Estimated by a model fitted to DFT

formula & system & method & kinetic barrier to long-range diffusion [eV] \\
\hline
rutile GeO2 & interstitial Ga in the +1 charge state & ML-predicted r2SCAN & 0.52 \\